# Neural-network predictions for real and hypothetical materials (not first-principles results)

Calculations on Sc3Ir2MgSn3 (No. 189) with ML-r2SCAN yield a bulk modulus of 113 GPa.